Machine-learning estimates, not calculations

P6/mmm YSi2 (10-11)/P2_1/c Co2Al9 (011) junction by ML-r2SCAN+rVV10 -> work of separation per unit area 1.93 J/m2
I4/mmm Gd2BiO2 (101)/R-3 MnTiO3 (01-12) junction by ML-r2SCAN+rVV10 (remark: this method failed a lab check: work of separation) -> work of separation per unit area 1.69 J/m2
Fm-3m Pd (100)/P3_121 BaZnO2 (01-12) junction by ML-r2SCAN+rVV10 (remark: this method failed a lab check: work of separation) -> work of separation per unit area 1.5 J/m2
P6_3/mmc Ti (10-10)/R-3m KDyS2 (10-11) junction by ML-r2SCAN+rVV10 (remark: this method failed a lab check: work of separation) -> work of separation per unit area 1.52 J/m2
C2/m Nb6C5 (021)/P4/nmm TaMoN (001) junction by ML-r2SCAN+rVV10 -> work of separation per unit area 1.96 J/m2
Fm-3m ScSb(100) on Fm-3m HoTe(100) by ML-r2SCAN+rVV10 -> work of separation per unit area 1.39 J/m2
Cmce P (010)/I4_1/a BaAu2O4 (112) junction by ML-r2SCAN+rVV10 -> work of separation per unit area 2.32 J/m2
Fm-3m HfN (100)/P-3m1 MgI2 (01-11) junction by ML-r2SCAN+rVV10 (remark: this method failed a lab check: work of separation) -> work of separation per unit area 0.56 J/m2
R-3m MgCN2 (01-12)/R-3m NaHF2 (01-12) junction by ML-r2SCAN+rVV10 -> work of separation per unit area 0.92 J/m2
Ibam SiSe2(010) on R-3m LiRhO2(10-14) by ML-r2SCAN+rVV10 -> work of separation per unit area 0.63 J/m2
P6_3/mmc Tc (0001)/P4/nmm LaCuOSe (101) junction by ML-r2SCAN+rVV10 (remark: this method failed a lab check: work of separation) -> work of separation per unit area 2 J/m2
Pca2_1 HfO2 (100)/I4/mmm Ba4As2O (001) junction by ML-r2SCAN+rVV10 -> work of separation per unit area 1.13 J/m2
P6_3/mmc Li3As (0001)/P6_3mc ZnS (10-10) [4H polytype] junction by ML-r2SCAN+rVV10 -> work of separation per unit area 0.71 J/m2
Cmcm NiB (111)/Cmcm CaPtO3 (010) junction by ML-r2SCAN+rVV10 (remark: this method failed a lab check: work of separation) -> work of separation per unit area 1.14 J/m2
P6/mmm La10Si8O3 (10-10)/R-3c GaF3 (01-12) junction by ML-r2SCAN+rVV10 (remark: this method failed a lab check: work of separation) -> work of separation per unit area 1.72 J/m2
I4/mmm TiH2 (112)/P4/mmm CuAu (110) junction by ML-r2SCAN+rVV10 -> work of separation per unit area 2.35 J/m2
Fm-3m Ir (110)/F-43m AlSb (110) junction by ML-r2SCAN+rVV10 (remark: this method failed a lab check: work of separation) -> work of separation per unit area 3.4 J/m2
Fm-3m ScAs (100)/C2/m CoGe (110) junction by ML-r2SCAN+rVV10 -> work of separation per unit area 1.96 J/m2
P6_3/mmc Nb2GaC (10-10)/R-3m PtCoO2 (01-12) junction by ML-r2SCAN+rVV10 -> work of separation per unit area 2.21 J/m2
P6_3mc InN (0001)A/Fm-3m PbS (111) junction by ML-r2SCAN+rVV10 -> work of separation per unit area 0.62 J/m2
P6_3mc CdS (10-10)/P4/mmm K2PdCl4 (100) junction by ML-r2SCAN+rVV10 -> work of separation per unit area 0.23 J/m2
Fd-3m HfMo2 (111)/I4/mmm MoSi2 (001) junction by ML-r2SCAN+rVV10 -> work of separation per unit area 4.73 J/m2
Fd-3m ZrMo2 (111)/P2/c ScTaO4 (010) junction by ML-r2SCAN+rVV10 (remark: this method failed a lab check: work of separation) -> work of separation per unit area 1.92 J/m2
P4/mbm Mo3B2 (110)/Pmmn RuB2 (100) junction by ML-r2SCAN+rVV10 -> work of separation per unit area 5.09 J/m2
Pbam Ru5Si3 (110)/P-4m2 HgCdTe2 (100) [zincblende (110)] junction by ML-r2SCAN+rVV10 (remark: this method failed a lab check: work of separation) -> work of separation per unit area 1.98 J/m2
I4/mmm Bi2O2Te(103) on P-4m2 AlInAs2(100) [zincblende (110)] by ML-r2SCAN+rVV10 -> work of separation per unit area 0.9 J/m2
Fd-3m NdPt2 (111)/P-1 Te3SeO8 (001) junction by ML-r2SCAN+rVV10 (remark: this method failed a lab check: work of separation) -> work of separation per unit area 2.85 J/m2
ε-TaN-type TaN (10−11)–Pb (111) interface by ML-r2SCAN+rVV10 (remark: this method has passed no lab check, and failed one on pairs that react) -> interface separation energy 1.48 J/m2
CoAl(110) on Ga2O3(11−20) (corundum structure) by ML-r2SCAN+rVV10 (remark: this method failed a lab check: a work of adhesion's change between two substrates) -> interface separation energy 2.02 J/m2
I4/mcm Hf2Si(001) on I4/mmm CaO2(001) by ML-r2SCAN+rVV10 (remark: this method failed a lab check: work of separation) -> work of separation per unit area 9.52 J/m2
P63/mmc MoS2(0001) on R-3m Al4C3(0001) by ML-r2SCAN+rVV10 -> work of separation per unit area 0.66 J/m2
Fm-3m TbTe(100) on Pnma PbBr2(100) by ML-r2SCAN+rVV10 (remark: this method failed a lab check: work of separation) -> work of separation per unit area 0.74 J/m2